formula & symmetry & case & method & energy required to interchange two atoms on nearby lattice sites [eV] \\
\hline
MgTa2Pd9 & I4/mmm & Pd–Mg antisite pair, charge: 0 & ML-DFT-r2SCAN & 1.06 \\
Ti3NiGa2C & Fd-3m & Ga–Ni antisite pair, charge: 0 & ML-DFT-r2SCAN & 1.26 \\
6H-perovskite Ba3ZnSb2O9 & - & Sb–Zn antisite pair, charge: 0 & ML-DFT-r2SCAN & 1.66 \\
Sr2CaC6O6N6 & P1 & Sr and Ca on each other's sites, charge: 0 & ML-DFT-r2SCAN & 0.08 \\
BaNi2As2 & I4/mmm & As and Ni on each other's sites, charge: 0 & ML-DFT-r2SCAN & 2.90 \\
AsSe5 & Cmcm & Se–As antisite pair, charge: 0 & ML-r2SCAN+rVV10 & 0.41 \\
Sr2Hf5Mg3N10 & I41/amd & Mg–Hf antisite pair, charge: 0 & ML-DFT-r2SCAN & 0.37 \\
Ag3AuZn2 & C2/m & Ag and Au on each other's sites, charge: 0 & ML-DFT-r2SCAN & -0.05 \\
La3PaCu3AsO7 & Aem2 & Pa–La antisite pair, charge: 0 & ML-DFT-r2SCAN & 0.43 \\
Zr2VAg & P4/mmm & Ag–Zr antisite pair, charge: 0 & ML-DFT-r2SCAN & 1.01 \\
Ni2CoPo4 & Fd-3m & Co–Ni antisite pair, charge: 0 & ML-DFT-r2SCAN & 0.28 \\
NbV8Al2 & C2/m & V–Al antisite pair, charge: 0 & ML-r2SCAN+rVV10 & 0.26 \\
Cu2PtO3 & Pmmn & Cu–Pt antisite pair, charge: 0 & ML-DFT-r2SCAN & 0.73 \\
Al3In3Ga6Sb4P8 & P-43m & In and Ga on each other's sites, charge: 0 & ML-DFT-r2SCAN & -0.12 \\
Mg2Zn2As2O & P63/mmc & As–Zn antisite pair, charge: 0 & ML-DFT-r2SCAN & 3.15 \\
SrIr2ZnAl & I-4m2 & Al–Zn antisite pair, charge: 0 & ML-DFT-r2SCAN & -0.08 \\
CoFe6Ge6 & P6/mmm & Fe–Co antisite pair, charge: 0 & ML-DFT-r2SCAN & 0.42 \\
fergusonite GdNbO4 & - & Gd–Nb antisite pair, charge: 0 & ML-DFT-r2SCAN & 2.58 \\
Mg21Ge2B6 & Fm-3m & Mg and Ge on each other's sites, charge: 0 & ML-DFT-r2SCAN & 0.97 \\
MoIr & Pmma & Ir–Mo antisite pair, charge: 0 & ML-DFT-r2SCAN & 1.37 \\
Sc5Zn & C2/m & Zn–Sc antisite pair, charge: 0 & ML-DFT-r2SCAN & 0.96 \\
Sc2SiO5 & P21/c & Sc–Si antisite pair, charge: 0 & ML-DFT-r2SCAN & 3.46 \\
Cu6ZnIn & P-6m2 & Zn and Cu on each other's sites, charge: 0 & ML-DFT-r2SCAN & -0.01 \\
TaPO4 & I41/amd & P–Ta antisite pair, charge: 0 & ML-DFT-r2SCAN & 4.49 \\
Ca4Ag3Sn & Pmm2 & Ag and Ca on each other's sites, charge: 0 & ML-DFT-r2SCAN & 1.32 \\
BaZnSi2As4 & I-4 & Ba–Zn antisite pair, charge: 0 & ML-DFT-r2SCAN & 3.17 \\
Er3Si3O10F & P21/c & Si–O antisite pair, charge: 0 & ML-DFT-r2SCAN & 10.16 \\
Ca2Rh5B4 & Fmmm & B–Rh antisite pair, charge: 0 & ML-DFT-r2SCAN & 2.42 \\
Sr2LaAs3O11 & Immm & La–Sr antisite pair, charge: 0 & ML-DFT-r2SCAN & 0.08 \\
RbHf5N6 & R-3m & Rb–Hf antisite pair, charge: 0 & ML-DFT-r2SCAN & 5.92 \\
Li2NiP2S6 & P312 & S and P on each other's sites, charge: 0 & ML-r2SCAN+rVV10 & 3.75 \\
ScVO4 & Pnma & Sc–V antisite pair, charge: 0 & ML-DFT-r2SCAN & 3.30 \\